- HfSeS [P21/m], interstitial S: ML-DFT-HSE06 (remark: further charges may be stable) (0/-1) thermodynamic transition level above the valence band edge 1.40 eV
- Ni₂B/O-terminated diamond(001) contact: ML-r²SCAN with HSE06 band edges (remark: this method failed a lab check) Schottky barrier height for electrons 2.97 eV
- amorphous SiO₂-Na₂O-BaO (17.6 mol% Na₂O and 16.5 mol% BaO, balance SiO₂): ML-r²SCAN+rVV10 (remark: a learned potential made the glass) ρ 2.97 g/cm³
- CuKGe2 [Pnma], (211) surface: ML-DFT-r2SCAN surface energy σ 0.45 J m-2
- junction between CaSnO₃ and SrHfO₃ (substrate: Ca₀.₅Pb₀.₅Zr₀.₅Hf₀.₅O₃(001)): an ML model of a dielectric-dependent hybrid + spin-orbit coupling (remark: this method failed a lab check) valence band offset ΔEv (positive if lower in SrHfO₃) -0.20 eV
- Y₃AlSi₂ [Pnma]: ML-DFT-HSE06 estimated bandgap energy 0.00 eV
- SrTiO₃(110) on trigonal Si₃N₄(101̄0): ML-r²SCAN+rVV10 with HSE06 band edges valence band offset ΔEv (positive if lower in Si₃N₄) -1.69 eV
- Mg₂CdZnSe₄ [I4̄2m], promethium at the magnesium position: ML-r²SCAN+rVV10 with HSE06 band edges (remark: further charges may be stable; 4f levels left out) (+1/0) thermodynamic transition level above the valence band edge 2.66 eV
- Cs₄P₂Se₆·4H₂O(221) surface [Pnnm]: ML-DFT-r2SCAN surface energy σ 0.15 J m-2
- Y₇Pd₂S₂ [Imm2]: ML-DFT-r2SCAN bulk modulus B 69 GPa
- Ca₁₅CdGa₄(115) surface [P4/mmm]: ML-DFT-PBEsol surface energy σ 0.62 J m-2
- BaAgAuGeSe₄ [C2]: ML-r²SCAN+rVV10 mh 0.40 m0